Estimated by a model fitted to DFT

When the interstitial Ni atom [+3] in GaN (P63mc) (wurtzite) is calculated with ML-estimated HSE06, the diffusion barrier is 1.45 eV. We ran surrogate HSE06 on Be on interstitial sites with charge +2 in BAs (zinc-blende) and found that its long-range migration barrier is 1.07 eV. We ran ML-estimated r2SCAN on vacancy-assisted F on Ni sites (with V_Ni) in NiSi (Pnma) (orthorhombic) and found that its rate-limiting migration barrier is 2.2 eV. When Ti on Zn moving with a neighbouring V_Zn [-3] in ZnTe (zinc-blende) is calculated with estimated r2SCAN, the hopping barrier for long-range diffusion is 1.49 eV. We ran estimated HSE06 on As on interstitial sites with charge +5 in YOF (R-3m) (rhombohedral) and found that its long-range migration barrier is 2.11 eV. When Mn_i^+2 in GeO2 (P42/mnm) (rutile) is calculated with estimated r2SCAN, the kinetic barrier to long-range diffusion is 0.5 eV. When the 0 state of the Pd interstitial in garnet Y3Al5O12 is calculated with surrogate r2SCAN, the rate-limiting migration barrier is 0.56 eV. When Sc migration by the interstitial mechanism in SiC (P63mc) (4H, charge +3) is calculated with ML-predicted r2SCAN, the migration barrier is 2.46 eV. When Be_Ti–V_Ti pair carrying total charge -6 in TiO2 (P42/mnm) (rutile) is calculated with ML-estimated r2SCAN, the long-range migration barrier is 1.48 eV. When diffusing Sn interstitials in charge state 0 in Si2N2O (orthorhombic) is calculated with ML-HSE06, the energy barrier for diffusion (excluding formation) is 0.83 eV. We ran ML-predicted r2SCAN on the interstitial C atom in charge state 0 in HfO2 (Pca21) (polar orthorhombic) and found that its energy barrier for diffusion (excluding formation) is 1.41 eV. We ran ML-r2SCAN on the Se interstitial in charge state -2 in YF3 (orthorhombic) and found that its migration energy is 1.05 eV.